# Predictions of a model fitted to DFT (not simulated directly)

* ZnBa<sub>2</sub>SbP in C2/c, #15: ML-r2SCAN electronic permittivity 9
* Sr2SnMoO6 in P21/c: ML-HSE06 electronic permittivity 4.5
* Ga<sub>3</sub>ScS<sub>6</sub> in P-31c, #163: ML-r2SCAN electronic permittivity by r2SCAN 5.4
* Mo<sub>3</sub>K<sub>2</sub>O<sub>10</sub> in C2, #5: ML-r2SCANh electronic permittivity 3.0